Output of a DFT surrogate for materials that may not exist (not calculations):

compound	symmetry	case	theory	remark	result
Y4In3Al	P4/mmm	(001) surface	ML-r2SCAN	-	surface energy 1.23 J m-2
Nb6HfLaGeSb2	Cmce	-	ML-r2SCAN	without LO-TO splitting	top zone-centre optical mode 275 cm⁻¹
GaScTe2Se	P-3	-	ML-r2SCAN+rVV10 and PBEsol+U	-	ε_s 15.0
Hf8Al2Ga8Mo	I-43m	Ga migration by the vacancy mechanism, path: the easiest	ML-HSE06 on a learned potential's paths	-	migration energy ΔE_m 0.90 eV
amorphous titanium gallium oxynitride (Ga/(Ti+Ga) = 0.22, N/(N+O) = 0.46)	-	-	ML-r2SCAN+rVV10	a learned potential made the glass	Young modulus 152 GPa
amorphous Hf0.4Al0.37Ti0.23O1.81	-	-	ML-r2SCAN+rVV10	a learned potential made the glass	formation energy -3.46 eV atom⁻¹
(010) ZnCdP4 surface	Pc	-	ML-r2SCAN	-	ionization potential 5.03 eV
amorphous Sn0.31Zn0.28In0.23Ga0.18O1.52	-	-	ML-r2SCAN+rVV10	a learned potential made the glass	formation energy -1.77 eV atom⁻¹